Estimates for ideal, clean interfaces

According to surrogate r2SCAN+rVV10, the cubic YMg(100)/cubic Ba3SnO(100) interface has a work per unit area to separate the interface into two free surfaces of 1.72 J/m^2.

According to surrogate r2SCAN+rVV10, the tetragonal HfSiO4(110)/tetragonal ZrSiO4(110) interface has a work per unit area to separate the interface into two free surfaces of 1.69 J/m^2.

At the surrogate r2SCAN+rVV10 level, the cubic TiN(100)/rhombohedral LaCuO3(11-20) interface shows a work per unit area to separate the interface into two free surfaces of 3.64 J/m^2.

According to surrogate r2SCAN+rVV10, I41/amd LuVO4(100) on Pmn21 Cu2ZnSiS4(010) has a work per unit area to separate the interface into two free surfaces of 0.81 J/m^2.

At the surrogate r2SCAN+rVV10 level, the cubic Rh(111)/rhombohedral Sr3V2O8(0001) interface (remark: this method failed a lab check: work of separation) shows a work per unit area to separate the interface into two free surfaces of 0.78 J/m^2.

According to surrogate r2SCAN+rVV10, the hexagonal Mg(10-10)/monoclinic Ba3P14(010) interface (remark: this method failed a lab check: work of separation) has a work per unit area to separate the interface into two free surfaces of 0.63 J/m^2.

At the surrogate r2SCAN+rVV10 level, the cubic Cr3Si(110)/orthorhombic BaPdS2(110) interface (remark: this method failed a lab check: work of separation) shows a work per unit area to separate the interface into two free surfaces of 2.38 J/m^2.

At the surrogate r2SCAN+rVV10 level, Fm-3m Yb(100) on Fm-3m YSe(100) shows a work per unit area to separate the interface into two free surfaces of 0.97 J/m^2.